Surrogate-model predictions

At the surrogate r²SCAN+rVV10 level, orthorhombic Cu2SnTe3(010)/α-GaF3(10-14) (remark: this method failed a lab check: work of separation) shows an ideal work of separation of 0.48 J m⁻². According to surrogate r²SCAN+rVV10, cubic V3Sb(110)/cubic TaIr3(110) has an ideal work of separation of 6.9 J m⁻². At the surrogate r²SCAN+rVV10 level, cubic FeNi3(111)/cubic Pd3Sn(111) shows an ideal work of separation of 3.38 J m⁻². At the surrogate r²SCAN+rVV10 level, the Ca(111)–HfSi(210) (FeB structure) interface (remark: this method has passed no lab check, and failed one on pairs that react) shows an ideal work of separation of 1.86 J m⁻². According to surrogate r²SCAN+rVV10, Fm-3m Al(100) on Pnnm CrB4(100) has an ideal work of separation of 4.12 J m⁻². According to surrogate r²SCAN+rVV10, F-43m GaAs(111)A on Fm-3m Li2Te(111) has an ideal work of separation of 0.54 J m⁻². According to surrogate r²SCAN+rVV10, I4/mmm Pt2Si(101) on Cmcm Zr3AlN(021) has an ideal work of separation of 4.01 J m⁻². According to surrogate r²SCAN+rVV10, tetragonal FePt(100)/orthorhombic BaAg2(011) has an ideal work of separation of 2 J m⁻². At the surrogate r²SCAN+rVV10 level, β-Li3Sb(100)/cubic Mg2Sn(110) shows an ideal work of separation of 1.09 J m⁻². According to surrogate r²SCAN+rVV10, trigonal PtS2(0001)/SiC(110) (F-43m) has an ideal work of separation of 0.62 J m⁻². At the surrogate r²SCAN+rVV10 level, Fe(110) on V-ended SrVO3(001) (cubic perovskite structure) (remark: this method has passed no lab check, and failed one on pairs that react) shows an ideal work of separation of 2.37 J m⁻². According to surrogate r²SCAN+rVV10, cubic ZrC(100)/full-Heusler Co2MnSn(100) has an ideal work of separation of 3.47 J m⁻². According to surrogate r²SCAN+rVV10, orthorhombic TiSi(110)/rhombohedral As(0001) has an ideal work of separation of 0.98 J m⁻². At the surrogate r²SCAN+rVV10 level, hexagonal ZrB2(0001)/tetragonal BiOCl(001) (remark: this method failed a lab check: work of separation) shows an ideal work of separation of 1.61 J m⁻². At the surrogate r²SCAN+rVV10 level, I4/mmm MoSi2(001) on Fm-3m YSb(100) shows an ideal work of separation of 1.53 J m⁻². According to surrogate r²SCAN+rVV10, cubic TiRu(110)/monoclinic NbTe2(20-1) has an ideal work of separation of 2.01 J m⁻². At the surrogate r²SCAN+rVV10 level, Ti(0001) on Sn-ended CaSnO3(010) (orthorhombic perovskite structure) (remark: this method failed a lab check: a work of adhesion's change between two substrates) shows an ideal work of separation of 5.39 J m⁻². At the surrogate r²SCAN+rVV10 level, tetragonal NbAs(001)/hexagonal MgB2(10-11) shows an ideal work of separation of 3.42 J m⁻². According to surrogate r²SCAN+rVV10, P4/mmm NbIr(101) on P2/c MgWO4(010) (remark: this method failed a lab check: work of separation) has an ideal work of separation of 1.45 J m⁻². At the surrogate r²SCAN+rVV10 level, cubic Ge(100)/tetragonal LaCuOSe(101) shows an ideal work of separation of 0.98 J m⁻². According to surrogate r²SCAN+rVV10, hexagonal Pt2B(0001)/tetragonal Nb3B2(110) has an ideal work of separation of 4.69 J m⁻². According to surrogate r²SCAN+rVV10, cubic Ca(111)/rhombohedral La2GeI2(0001) (remark: this method failed a lab check: work of separation) has an ideal work of separation of 0.61 J m⁻². According to surrogate r²SCAN+rVV10, orthorhombic Y4C5(010)/tetragonal CuGaS2(110) (remark: this method failed a lab check: work of separation) has an ideal work of separation of 1.77 J m⁻². According to surrogate r²SCAN+rVV10, face-centered cubic Pb(111)/orthorhombic NiSi(111) has an ideal work of separation of 2.11 J m⁻². According to surrogate r²SCAN+rVV10, half-Heusler LiAlSi(110)/rhombohedral LaAlO3(11-20) has an ideal work of separation of 1.59 J m⁻². At the surrogate r²SCAN+rVV10 level, Pm-3m PrHg(111) on Pm-3m NdHg(111) shows an ideal work of separation of 2.39 J m⁻². According to surrogate r²SCAN+rVV10, hexagonal Ti(0001)/cubic GaP(111)B (remark: this method failed a lab check: work of separation) has an ideal work of separation of 3.78 J m⁻². According to surrogate r²SCAN+rVV10, cubic PbSe(111)/trigonal ZrSe2(0001) has an ideal work of separation of 0.29 J m⁻². At the surrogate r²SCAN+rVV10 level, D03 Fe3Si(111)/face-centered cubic Au(100) shows an ideal work of separation of 3.34 J m⁻². At the surrogate r²SCAN+rVV10 level, NiAs-type RhTe(10-10)/TaN(10-11) (P-6m2) shows an ideal work of separation of 2.87 J m⁻². At the surrogate r²SCAN+rVV10 level, tetragonal FeNi(100)/tetragonal AgAlSe2(103) (remark: this method failed a lab check: work of separation) shows an ideal work of separation of 1.98 J m⁻². According to surrogate r²SCAN+rVV10, tetragonal Hf2Si(001)/hexagonal Nb3S4(10-10) has an ideal work of separation of 2.73 J m⁻².